BaLaOF3 (space group P4/nmm) by ML-r²SCAN => CBM effective mass 1.66 m₀
tetragonal Pd2MoCoZn2O7 (space group P4mm, #99) by ML-r²SCAN => plasma energy ħω_p 1.75 eV
monoclinic Tl2Fe(MgO4)2·6H2O (space group P21/c, #14) by ML-r2SCAN+U => K_0 66 GPa
orthorhombic Ti7ZrO16 (space group Immm, #71), chlorine atom occupying an oxygen lattice site (Cl(O)) by ML-r2SCAN with HSE06 band edges (remark: further charges may be stable) => trap level E_t − E_v (0/-) 3.44 eV